Neural-network predictions for known or invented materials:

compound & symmetry & case & functional & result \\
\hline
LaAgSbO & P4/nmm & - & ML-r2SCAN & cohesive energy 4.86 eV/atom \\
K$_{2}$BeGeTe$_{4}$ & I$\bar{4}$2m & - & ML-r2SCAN+rVV10 & cohesive energy 3.13 eV/atom \\
K$_{4}$LaZn$_{6}$SnRhPb & P$\bar{1}$ & - & ML-r2SCAN & estimated least direct gap with spin-orbit coupling 0.51 eV \\
ZnSn$_{2}$S$_{3}$ & Fdd2 & evaluated at temperature T = 300 K & ML-r2SCAN & lattice thermal conductivity in 100 nm grains 0.76 W/(m K) \\